ML-HSE06 with spin–orbit coupling predicts that the AlGaAs (31.25% Al)/In0.0625Al0.0625Ga0.875As interface, coherently strained to (110)-oriented GaAs (remark: this method failed a lab check) has a conduction band discontinuity ΔE_c (positive if higher in the second layer) of -0.3 eV. ML-HSE06 with spin–orbit coupling predicts that the InGaAs (12.5% In)/In0.1875Ga0.8125As0.625Sb0.375 interface, coherently strained to (001)-oriented InP (remark: this method failed a lab check) has a conduction band discontinuity ΔE_c (positive if higher in the second layer) of 0.2 eV. ML-HSE06 with spin–orbit coupling predicts that the GaAsP (50% P)/MgS interface, coherently strained to (001)-oriented GaP (remark: this method failed a lab check) has a conduction band discontinuity ΔE_c (positive if higher in the second layer) of 0.1 eV. ML-HSE06 with spin–orbit coupling gives In0.5Ga0.5Sb/AlSb on In0.375Al0.625Sb(110) (remark: this method failed a lab check) a conduction band discontinuity ΔE_c (positive if higher in the second layer) of 0.7 eV. ML-HSE06 with spin–orbit coupling predicts that AlAs0.0625P0.375Sb0.5625/Hg0.625Mg0.375S on GaAs0.4375Sb0.5625(001) (remark: this method failed a lab check) has a conduction band discontinuity ΔE_c (positive if higher in the second layer) of -1.0 eV. ML-HSE06 with spin–orbit coupling predicts that the ZnMgSe (6.25% Zn)/In0.0625Al0.0625Ga0.875As interface, coherently strained to (001)-oriented GaAs (remark: this method failed a lab check) has a conduction band discontinuity ΔE_c (positive if higher in the second layer) of -0.4 eV. ML-HSE06 with spin–orbit coupling predicts that the Zn0.3125Cd0.125Mg0.5625S0.4375Se0.5625/In0.9375Al0.0625As0.375P0.625 interface, coherently strained to (110)-oriented In0.625Al0.375P (remark: this method failed a lab check) has a conduction band discontinuity ΔE_c (positive if higher in the second layer) of -0.4 eV. ML-HSE06 with spin–orbit coupling predicts that MgSe/Zn0.375Cd0.125Mg0.5Se on InP(001) (remark: this method failed a lab check) has a conduction band discontinuity ΔE_c (positive if higher in the second layer) of -0.4 eV. ML-HSE06 with spin–orbit coupling predicts that the In0.4375Ga0.5625As0.5P0.5/InAsP (68.75% P) interface, coherently strained to (001)-oriented InP (remark: this method failed a lab check) has a conduction band discontinuity ΔE_c (positive if higher in the second layer) of -0.1 eV. ML-HSE06 with spin–orbit coupling predicts that the In0.6875Al0.3125As0.75P0.25/InP interface, coherently strained to (001)-oriented InAs (remark: this method failed a lab check) has a conduction band discontinuity ΔE_c (positive if higher in the second layer) of 0.0 eV. ML-HSE06 with spin–orbit coupling predicts that the InAlAs (6.25% In)/Al0.625Ga0.375As0.125Sb0.875 interface, coherently strained to (001)-oriented InP (remark: this method failed a lab check) has a conduction band discontinuity ΔE_c (positive if higher in the second layer) of 0.3 eV. ML-HSE06 with spin–orbit coupling gives In0.0625Al0.9375P/Si0.125Ge0.875 on GaAs(001) (remark: this method failed a lab check) a conduction band discontinuity ΔE_c (positive if higher in the second layer) of 0.4 eV. ML-HSE06 with spin–orbit coupling predicts that the GeSn (6.25% Sn)/Hg0.25Zn0.75S0.625Se0.375 interface, coherently strained to (110)-oriented GaAs (remark: this method failed a lab check) has a conduction band discontinuity ΔE_c (positive if higher in the second layer) of -0.2 eV. ML-HSE06 with spin–orbit coupling gives the AlGaAs (18.75% Al)/In0.125Ga0.875As0.625P0.375 interface, coherently strained to (001)-oriented GaAs (remark: this method failed a lab check) a conduction band discontinuity ΔE_c (positive if higher in the second layer) of -0.1 eV. ML-HSE06 with spin–orbit coupling gives the Si0.6875Ge0.21875Sn0.09375/Ge interface, coherently strained to (110)-oriented Ge (remark: this method failed a lab check) a conduction band discontinuity ΔE_c (positive if higher in the second layer) of 0.2 eV. ML-HSE06 with spin–orbit coupling predicts that Si0.125Ge0.875/ZnS0.625Te0.375 on Si0.78125Ge0.21875(001) (remark: this method failed a lab check) has a conduction band discontinuity ΔE_c (positive if higher in the second layer) of 0.1 eV. ML-HSE06 with spin–orbit coupling gives the InAs/InAlSb (25% In) interface, coherently strained to (001)-oriented GaAs (remark: this method failed a lab check) a conduction band discontinuity ΔE_c (positive if higher in the second layer) of 0.6 eV. ML-HSE06 with spin–orbit coupling predicts that the In0.125Ga0.875As0.6875Sb0.3125/GaAs interface, coherently strained to (001)-oriented GaAs (remark: this method failed a lab check) has a conduction band discontinuity ΔE_c (positive if higher in the second layer) of 0.0 eV. ML-HSE06 with spin–orbit coupling gives the AlSb/Al0.625Ga0.375As0.1875Sb0.8125 interface, coherently strained to (001)-oriented In0.75Al0.25As (remark: this method failed a lab check) a conduction band discontinuity ΔE_c (positive if higher in the second layer) of 0.1 eV. ML-HSE06 with spin–orbit coupling predicts that AlAs0.1875Sb0.8125/CdSe on GaSb(110) (remark: this method failed a lab check) has a conduction band discontinuity ΔE_c (positive if higher in the second layer) of -1.2 eV. ML-HSE06 with spin–orbit coupling predicts that In0.125Ga0.875As/Al0.625Ga0.375As0.5625P0.4375 on GaAs(110) (remark: this method failed a lab check) has a conduction band discontinuity ΔE_c (positive if higher in the second layer) of 0.3 eV. ML-HSE06 with spin–orbit coupling predicts that the In0.6875Ga0.3125As0.3125P0.6875/Al0.0625Ga0.9375P0.875Sb0.125 interface, coherently strained to (001)-oriented Al0.5625Ga0.4375P (remark: this method failed a lab check) has a conduction band discontinuity ΔE_c (positive if higher in the second layer) of 0.3 eV. ML-HSE06 with spin–orbit coupling predicts that the Al0.6875Ga0.3125As0.5625Sb0.4375/MgSe interface, coherently strained to (110)-oriented InP (remark: this method failed a lab check) has a conduction band discontinuity ΔE_c (positive if higher in the second layer) of -0.2 eV. ML-HSE06 with spin–orbit coupling gives Zn0.125Cd0.875Se/Cd0.125Mg0.875Se on InP(110) (remark: this method failed a lab check) a conduction band discontinuity ΔE_c (positive if higher in the second layer) of 1.0 eV. ML-HSE06 with spin–orbit coupling predicts that the AlGaAs (18.75% Al)/InP interface, coherently strained to (001)-oriented InP (remark: this method failed a lab check) has a conduction band discontinuity ΔE_c (positive if higher in the second layer) of -0.1 eV. ML-HSE06 with spin–orbit coupling gives the Al0.875Ga0.125P0.5625Sb0.4375/GeSn (12.5% Sn) interface, coherently strained to (001)-oriented Si0.5Ge0.5 (remark: this method failed a lab check) a conduction band discontinuity ΔE_c (positive if higher in the second layer) of 0.1 eV. ML-HSE06 with spin–orbit coupling predicts that the AlGaAs (81.25% Al)/ZnS0.3125Se0.5Te0.1875 interface, coherently strained to (001)-oriented GaAs (remark: this method failed a lab check) has a conduction band discontinuity ΔE_c (positive if higher in the second layer) of -0.2 eV. ML-HSE06 with spin–orbit coupling gives GaAs/GaP on In0.5Al0.5As(001) (remark: this method failed a lab check) a conduction band discontinuity ΔE_c (positive if higher in the second layer) of 0.1 eV. ML-HSE06 with spin–orbit coupling predicts that the AlGaAs (75% Al)/AlGaP (62.5% Al) interface, coherently strained to (001)-oriented InP (remark: this method failed a lab check) has a conduction band discontinuity ΔE_c (positive if higher in the second layer) of -0.3 eV. ML-HSE06 with spin–orbit coupling gives the InGaAs (18.75% In)/AlGaAs (75% Al) interface, coherently strained to (001)-oriented GaAs (remark: this method failed a lab check) a conduction band discontinuity ΔE_c (positive if higher in the second layer) of 0.4 eV. ML-HSE06 with spin–orbit coupling gives the CdZnO (12.5% Cd)/InAlN (18.75% In) interface, coherently strained to (10−10)-oriented In0.25Al0.75N (remark: this method failed a lab check) a conduction band discontinuity ΔE_c (positive if higher in the second layer) of 0.9 eV. ML-HSE06 with spin–orbit coupling gives the In0.6875Al0.3125As0.375P0.625/GaAsP (6.25% P) interface, coherently strained to (001)-oriented In0.125Ga0.875As (remark: this method failed a lab check) a conduction band discontinuity ΔE_c (positive if higher in the second layer) of -0.1 eV.